Estimated by a model fitted to DFT

DyH2(111)/Hf3Si2(110)
functional: surrogate r²SCAN+rVV10
work of separation per unit area: 2.3 J/m²